Machine-learning estimates, not calculations

We ran ML-estimated r2SCAN on the interstitial Ga atom, q = +1 in zinc-blende ZnSe and found that its migration barrier is 0.91 eV.
When As_C with a neighbouring V_C, q = 0 in SiC (4H) is calculated with ML-predicted r2SCAN, the diffusion barrier is 4.34 eV.